Surrogate-model predictions

Q: What does ML-r2SCAN+rVV10 give for a film of RbSmSe₂ (10-14) [R-3m] on BiTaO₄ (100) [Pnna]?
A: The separation work is 0.92 J/m².

Q: What does ML-r2SCAN+rVV10 give for a film of NbP (001) [I4₁md] on La₂O₃ (0001) [P-3m1] (remark: this method failed a lab check: work of separation)?
A: The separation work is 2.2 J/m².